Formula & Symmetry & Functional & Predicted band gap [eV] \\
\hline
Ga2Al3O8 & #63 & ML-HSE06 hybrid DFT & 0.09 \\
Y4GaAsS2 & #10 & ML-HSE06 hybrid DFT & 0.00 \\
K3ScSb2Se6 & #12 & ML-HSE06 hybrid DFT & 1.92 \\
Hf2SbAs & #229 & ML-HSE06 hybrid DFT & 0.00 \\